Every entry in this file is a machine-learned estimate of what the listed functional would return, not a calculated or measured result. Some random noise has been added.

ML-predicted DFT-r2SCAN puts the impurity-modified work of separation for a layer of Ag(111) on a substrate of NiSi2(111) with 4.0e14 atoms/cm² of Mg sandwiched between them (remark: not checked against measurements) at 1.2 J m-2.
We report the ML-predicted DFT-r2SCAN work of separation after relaxation for an interface holding N at a dose of 9.1e14 cm^-2 between Ru(0001) and rutile-structured TiO2(110) (remark: not checked against measurements) as 0.08 J m-2.
Based on ML-predicted DFT-r2SCAN, the interfacial work of separation for a layer of CuZn(110) on a substrate of Ni2B(101) with 8.4 S atoms per square nanometre sandwiched between them (remark: not checked against measurements) is estimated at about 1.14 J m-2.
Entry for an interface holding H at a dose of 1.1e15 cm^-2 between Ni(001) and PtCoO2(01-12) (remark: this method has passed no lab check, and failed one on pairs that react): ML-predicted r²SCAN+rVV10 relaxed separation work = about 2.2 J m-2.
